At the ML-DFT (r2SCAN) level, cubic Eu3 O12 Sb5(110) (space group I$\bar{4}$3m, #217) shows a ΔE_C* (r2SCAN) of 3.8 eV.

At the ML-DFT (r2SCAN) level, TaSc2C3 (space group Cmce) shows a bulk modulus of 205 GPa.

At the ML-DFT (r2SCAN) level, monoclinic Ag2 O2 Pt1 (space group C2/c, #15) (temperature: 300) shows a directionally averaged lattice thermal conductivity κ$_{l}$ at room temperature for a monoisotopic composition (Peierls–Boltzmann equation, r2SCAN) of 5 W m⁻¹ K⁻¹.

According to ML-DFT (r2SCAN), (ZnO)$_{0.686}$(Al$_{2}$O$_{3}$)$_{0.16}$(SnO$_{2}$)$_{0.13}$(Ga$_{2}$O$_{3}$)$_{0.024}$ glass (remark: a learned potential made the glass) has a low-frequency dielectric constant of 12.

At the ML-DFT (r2SCAN) level, monoclinic Al2 Cd1 Mg1 O9 Zn4 (space group C2/m, #12) shows an electronic part of the relative permittivity (ε$_{el}$) of 3.7.

According to ML-DFT (r2SCAN), amorphous Mo51Sr49 oxide (remark: a learned potential made the glass) has a low-frequency dielectric constant of 12.

According to ML-r2SCAN+rVV10 with HSE06 band edges, Rb on P's site in GeP (space group C2/m) (remark: further charges may be stable) has a (0/1-) acceptor level above the valence band of 0.4 eV.

At the ML-DFT (r2SCAN) level, NaHf2Sc2HN2O3 (space group I4mm) shows an enthalpy of formation of -2.4 eV/atom.

At the ML-hybrid DFT (HSE06) level, Co on Mo's site in ErMoO4F (space group P21/c) (remark: further charges may be stable; 4f levels left out) shows a (1+/0) donor level above the valence band of 1.0 eV.

At the ML-DFT (r2SCAN) level, tetragonal Hf1 Pt5 Sb1 (space group P4/mmm, #123) shows an unscreened plasma frequency of 3.0 eV.

According to ML-DFT (r2SCAN), amorphous Si–Ta–Al–O (28.2 at.% Si, 3 at.% Ta, 2 at.% Al and 66.8 at.% O) (remark: a learned potential made the glass) has an estimated band gap E$_{g}$ including band-tail states of 4.3 eV.

According to ML-HSE06+SOC, the junction between In$_{0.3125}$Al$_{0.6875}$As$_{0.0625}$P$_{0.9375}$ and GaAs$_{1-x}$P$_{x}$ (x = 0.25) on InP(001) (remark: this method failed a lab check) has a valence band lineup (In$_{0.3125}$Al$_{0.6875}$As$_{0.0625}$P$_{0.9375}$ measured from GaAs$_{0.75}$P$_{0.25}$) of -0.7 eV.